# Output of a DFT surrogate for known or invented materials

ML-r²SCAN gives the (110) surface plane of LaPd7O12 (space group #204) a workfunction of 5.76 eV.
ML-r²SCAN+rVV10 predicts that the (102) surface plane of SbTe6RuPt2W2 (space group #82) has a workfunction of 4.71 eV.
ML-r²SCAN predicts that the (10-11) surface plane of CaIn2As2 (space group #194) has a workfunction of 3.57 eV.
ML-r²SCAN predicts that the (110) surface plane of Y2Ta3Ge4 (space group #62) has a workfunction of 3.50 eV.
ML-r²SCAN gives the (311) surface plane of Ti2CuSn (space group #123) a workfunction of 4.06 eV.
ML-r²SCAN predicts that the (102) surface plane of W5AlSi2 (space group #140) has a workfunction of 4.55 eV.
ML-r²SCAN predicts that the (100) surface plane of Tm6AsS5 (space group #12) has a workfunction of 2.36 eV.
ML-r²SCAN gives the (210) surface of SmPdSi (space group Pnma) a workfunction of 3.52 eV.
ML-r²SCAN predicts that the (100) surface plane of CaHfIr2 (space group #225) has a workfunction of 3.21 eV.
ML-r²SCAN predicts that the (100) surface plane of Sc4Ta3NbC8 (space group #62) has a workfunction of 4.08 eV.
ML-r²SCAN+rVV10 gives the (101) surface plane of NiBiAs (space group #31) a workfunction of 4.44 eV.
ML-r²SCAN predicts that the (103) surface of TaW2C (space group P4/nmm) has a workfunction of 4.36 eV.